CaCoOSe (space group Cmc21) by ML-r2SCAN => MFA critical temperature Tc 403 K
niobium copper germanide Nb2CuGe2 (space group Immm) by ML-r2SCAN => MFA critical temperature Tc 107 K
Ti3MnRuAu (space group P4/mmm) by ML-r2SCAN => MFA critical temperature Tc 1207 K
intermetallic Y21Sc3Cr4Co20 (space group Cmmm) by ML-r2SCAN => MFA critical temperature Tc 910 K